# Surrogate-model predictions for known or invented materials (not simulated directly)

- amorphous As29Ge33Si38: ML-r2SCAN with HSE06's shift (remark: a learned potential made the glass; this method failed a lab check) predicted Tauc band gap 0.9 eV
- Cr2FeIrN (Pmm2): ML-HSE06 predicted band gap 0.0 eV
- dimolybdenum nitride/indium arsenide (110) interface: ML-r2SCAN interface energy E_int 1.2 J/m^2
- KTa2V6O16F9 (Cm): ML-r2SCAN and HSE06 high-frequency dielectric constant 3.5
- VCr2Fe (F-43m), neutral V vacancy, V-rich: ML-r2SCAN formation enthalpy 2.6 eV
- ZrSrLaOx glass (Zr:Sr:La = 68:24:8): ML-r2SCAN with HSE06's shift (remark: a learned potential made the glass; this method failed a lab check) predicted Tauc band gap 5.3 eV
- R-3m B6O(10-11) on F-43m ZnS(110), fit 2: ML-r2SCAN+rVV10 (remark: this method failed a lab check) W_sep 1.9 J/m^2
- YNbAgIn (F-43m): ML-r2SCAN G 29 GPa
- Rb3KCu2Sb2 (Pmmn): ML-r2SCAN+rVV10 G 8 GPa
- BeMgSn2As4 (I-4), Ge replacing As (Ge_As): ML-HSE06 (remark: further charges may be stable) (0/1+) thermodynamic transition level above the valence band edge 0.0 eV
- Y3InP (Cmc21): ML-r2SCAN+rVV10 bulk modulus B 67 GPa
- SrCaS2 (P63/mmc): ML-r2SCAN+rVV10 G 37 GPa
- stack of two SiSe2 monolayers: ML-r2SCAN+rVV10 (remark: this method failed a lab check) work of separation W_sep 0.25 J/m^2
- wurtzite-derived Zn3WN4: ML-r2SCAN G 68 GPa
- Ba3Sc2Nb2P2O16 (P21/c), (010) surface, from the bulk band edges: ML-r2SCAN E_vac − E_VBM 6.0 eV
- LaScO3 (Pnma): ML-r2SCAN, quasi-harmonic to first order mean linear thermal expansion coefficient at 300 K from r2SCAN 8 10⁻⁶/K